crystal; symmetry; system; method; remark; result
Au3Zn/GaN(000-1); -; -; ML-DFT (r2SCAN); -; interface energy 1.01 J/m²
PbTa3O6; P6_3; neutral O-site vacancy (V_O), O-rich regime; ML-DFT (r2SCAN); -; defect formation energy 5.44 eV
a-As12Ge15S59Si14; -; -; ML-r2SCAN+D3; a learned potential made the glass; formation energy -0.37 eV/atom
Zn7Sn(O2)8; R-3; -; ML-DFT (r2SCAN); -; estimated band gap 2.51 eV
La2Pt4AsGe3; Cm; -; ML-hybrid DFT (HSE06); -; estimated band gap 0.00 eV
Pb0.5Sr0.5HfO3–KTaO3 heterointerface on KTaO3(001); -; -; an ML model of a dielectric-dependent hybrid + spin-orbit coupling; this method failed a lab check; hole barrier from the first layer into the second 0.97 eV
I4/mmm Ba2ZnN2(001) on I-42d ZnSnP2(101); -; -; ML-r2SCAN+rVV10; this method failed a lab check; work of separation 1.13 J/m²
Ce4O4Br3Cl; P1; -; ML-r2SCAN+rVV10; -; bulk modulus 55 GPa
AlSI; Pca2_1; -; ML-DFT (r2SCAN); -; bulk modulus 11.6 GPa
Li2CaGeO4; I-42m; Be dopant on a Li site (Be_Li); ML-DD-RSH-CAM; further charges may be stable; transition level above valence band (+1/0) 7.32 eV
Cs2HfBr6; P-1; -; ML-r2SCAN+rVV10; -; mean electron mass 2.71 m_e
Pd6Au3Ga; P21/m; -; ML-DFT (r2SCAN); -; plasma frequency 4.14 eV